Crystal, Space group, Theory, Vibrational free energy (1000 K) [meV/atom]
Sn3As4, "Fd-3m, no. 227", ML-DFT (r2SCAN), -443
Ba2In6FeTe12, "Cccm, no. 66", ML-r²SCAN+rVV10, -544
Cs3LiCu4As4O12, "P21/c, no. 14", ML-DFT (r2SCAN), -300
Mg3Ga3Ge2Sb4, P1, ML-r²SCAN+rVV10, -432
PbAsO2I, "Cmcm, no. 63", ML-DFT (r2SCAN), -393
Ti5Se4, I4/m, ML-DFT (r2SCAN), -351
MgTiNi2Sb2, I-42d, ML-DFT (r2SCAN), -344
Ag2Pd3O8, "P4/mmm, no. 123", ML-DFT (r2SCAN), -227
Ta4FeP, "P4/mcc, no. 124", ML-DFT (r2SCAN), -382
Mg2FeNbO6, "P21/c, no. 14", ML-r²SCAN+U, -191
ScP, Fm-3m, ML-r²SCAN+rVV10, -280
Mg2TiGeO6, R3, ML-DFT (r2SCAN), -158